# Values estimated by a neural network for known or invented materials

## ZnSc (space group Fd-3m)
ML-DFT (r2SCAN) results
remark: without LO-TO splitting
maximum zone-center phonon frequency (no LO-TO splitting): 207 1/cm

## beryllium cadmium sulfide BeCdS2 (space group I-42d), (102) surface plane
ML-r2SCAN+rVV10 results
ionization potential: 6.52 eV